Rough figures, taken from calculations and perturbed at random

* HfZrO4 [Pc], Ga on Hf's site next to Ta on Hf's site, an ordered alloy: approximate HSE06 charge-neutral pair binding energy 4.33 eV
* HfSiO4, interstitial H atom [-1], zircon-type: approximate HSE06 activation energy for migration (in all three dimensions) 0.43 eV
* fluorite CaF2, +1 state of Cl on F moving with a neighbouring V_F: approximate r2SCAN hopping barrier for long-range diffusion (in all three dimensions) 0.47 eV
* c-Si, single Al atom replacing Si next to the Sb_Si substitutional defect: approximate HSE06 binding energy (positive if they attract) (Al_Si(-1) + Sb_Si(+1) → Al_Si–Sb_Si(0)) 0.28 eV
* β-Ga2O3, lithium at a gallium site paired with zinc in place of one gallium atom: approximate HSE06 thermodynamic charge transition level (-2/-3) from the valence band 2.68 eV
* zinc-blende GaAs [F-43m], substitutional Zn on the Ga site paired with Cu on the Ga sublattice at nearest-neighbour distance: approximate HSE06 pair binding energy (Cu_Ga(0) + Zn_Ga(-1) + h⁺ → Cu_Ga–Zn_Ga(0)) -0.07 eV
* bulk hexagonal BN, nearest-neighbour configuration of the V_N defect and a single C atom replacing N: approximate HSE06 binding energy (attraction positive) for C_N(0) + v_N(+1) → C_N–v_N(+1) -0.24 eV
* diamond-cubic Ge, C in place of one Ge atom next to substitutional P on the Ge sublattice: approximate HSE06 energy gain upon C_Ge(0) + P_Ge(+1) + e⁻ → C_Ge–P_Ge(0) -0.31 eV
* monoclinic ZrO2, first-neighbour pair formed by O at an interstitial site and Nb occupying one Zr site: approximate HSE06 pair binding energy for a Fermi level at mid-gap 0.62 eV
* α-GaN, complex of a C_N substitution and interstitial Li: approximate HSE06 pair binding energy (C_N(-1) + Li_i(+1) → C_N–Li_i(0)) 0.56 eV
* theta-Al2O3 [C2/m], F_O substitutional defect in the first coordination shell of the V_O defect: approximate HSE06 (remark: at or just beyond a band edge in HSE06) -1/-2 charge-state transition energy above the VBM 6.56 eV
* monoclinic HfO2, 1NN complex of C substituting for O with an extra F atom between lattice sites: approximate HSE06 (remark: the host may rearrange around C_O–F_i(-1); C_O–F_i can rearrange into a lower defect; F_i can rearrange into a lower defect) binding energy (positive if they attract) (C_O(0) + F_i(-1) → C_O–F_i(-1)) 1.68 eV
* zinc-blende ZnS, complex of the Zn vacancy and Al occupying one Zn site at nearest-neighbour separation: approximate HSE06 (remark: the host may rearrange around Al_Zn–v_Zn(+1)) E(+1/-1) − E_VBM 0.84 eV
* α-quartz SiO2, B on the Si site: approximate HSE06 thermodynamic 0/-1 level above the valence band 1.93 eV
* wurtzite AlN, B occupying one Al site paired with the N interstitial at nearest-neighbour distance: approximate HSE06 (remark: the host may rearrange around B_Al–N_i(-3); B_Al–N_i(-3) may not be converged) energy gain upon B_Al(0) + N_i(-3) → B_Al–N_i(-3) 1.36 eV
* rhombohedral LaAlO3, nearest-neighbour pair of F at a site normally held by O and a single Al vacancy: approximate HSE06 (remark: the host may rearrange around F_O–v_Al(+2); the host may rearrange around F_O–v_Al(+1)) transition level above valence band (+2/+1) 0.28 eV